crystal, space group, system, theory, remark, result
Pd₃Cu₂Ag₂ intermetallic, C2/m, -, ML-r2SCAN, -, unscreened plasma frequency 5.58 eV
MnP2, Pnnm, (110) surface, ML-r2SCAN, -, surface energy 1.29 J m-2
LiNi₄PbAs₃ (lithium nickel lead arsenide), P4̄3m, (221) surface plane, ML-r2SCAN, -, surface energy 0.70 J m-2
Ba3Y2MoO9, C2/c, -, ML-r2SCAN, -, electron band mass 1.54 m0
Al host with O solute at T = 900 K, -, -, ML-r2SCAN, -, Gibbs energy of GB segregation -0.29 eV
MgZnO (Mg fraction 0.25)–AlGaN (Al fraction 0.5625) heterointerface grown on AlN(0001), -, -, ML-HSE06+SOC, this method failed a lab check, E_v(first layer) - E_v(second layer) 0.36 eV
La2Sn3Si5, Pm, (201) surface, ML-r2SCAN, -, surface energy 0.69 J m-2
PdCa₂ intermetallic, Fddd, "V_Ca×, Ca-rich growth conditions", ML-r2SCAN, -, E_form 1.51 eV